Estimates for ideal, clean interfaces

a tetragonal CuMnAs (100)/orthorhombic GeSe (100) junction was studied in ML-estimated r2SCAN+rVV10 (remark: this method failed a lab check: work of separation), where its work of separation equals 1 J/m².
a bcc Mo (111)/tetragonal Hf₅Te₄ (110) junction was studied in ML-estimated r2SCAN+rVV10, where its work of separation equals 2.2 J/m².
Fm-3m ScS(100) on Fm-3m VH2(111) was studied in ML-estimated r2SCAN+rVV10, where its work of separation equals 1.1 J/m².
Within ML-estimated r2SCAN+rVV10, a tetragonal Ti₅Se₄ (110)/orthorhombic HfSi₂ (021) junction is found to have a work of separation of 1.1 J/m².
P4/nmm SrTiN2(001) on R-3m NaYS2(10-14) was studied in ML-estimated r2SCAN+rVV10, where its work of separation equals 1.4 J/m².
Within ML-estimated r2SCAN+rVV10, Fd-3m ScNi2(111) on Pm-3m SrZrO3(110) (remark: this method failed a lab check: work of separation) is found to have a work of separation of 2 J/m².
Within ML-estimated r2SCAN+rVV10, an α-Ti₃AlC₂ (0001)/orthorhombic BaCO₃ (001) junction (remark: this method failed a lab check: work of separation) is found to have a work of separation of 1 J/m².
Within ML-estimated r2SCAN+rVV10, a rhombohedral NaHoS₂ (101̄4)/orthorhombic InGaN₂ (100) [wurtzite (11-20)] junction is found to have a work of separation of 1.5 J/m².
Within ML-estimated r2SCAN+rVV10, a hexagonal Ti₂InN (0001)/orthorhombic CaBr₂ (110) junction (remark: this method failed a lab check: work of separation) is found to have a work of separation of 0.9 J/m².
Within ML-estimated r2SCAN+rVV10, an α-Al (111)/NaCl-type NdS (100) junction is found to have a work of separation of 1.2 J/m².
Within ML-estimated r2SCAN+rVV10, P-3m1 BaMg2P2(10-11) on P21/c HfO2(10-1) is found to have a work of separation of 1.2 J/m².
a hexagonal Zr₅Si₃ (101̄1)/monoclinic NbTe₂ (201̄) junction was studied in ML-estimated r2SCAN+rVV10, where its work of separation equals 1.9 J/m².
Within ML-estimated r2SCAN+rVV10, R-3m Sb(0001) on R-3m Sb2Te2Se(0001) (remark: this method failed a lab check: work of separation) is found to have a work of separation of 0.4 J/m².
Within ML-estimated r2SCAN+rVV10, a CsCl-type YbIn (110)/body-centered tetragonal In (101) junction is found to have a work of separation of 1.6 J/m².
the Sn (100)/C-terminated Ti₃AlC (001) (antiperovskite structure) interface was studied in ML-estimated r2SCAN+rVV10 (remark: this method has passed no lab check, and failed one on pairs that react), where its work of separation equals 2.1 J/m².
a cubic ScPd₃ (111)/rhombohedral CaCO₃ (101̄4) junction was studied in ML-estimated r2SCAN+rVV10 (remark: this method failed a lab check: work of separation), where its work of separation equals 1 J/m².